formula; symmetry; functional; estimated change in the smallest direct energy gap per unit volumetric strain [eV]
ZrSiSeSO₅; No. 5; ML-r2SCAN+rVV10; -0.36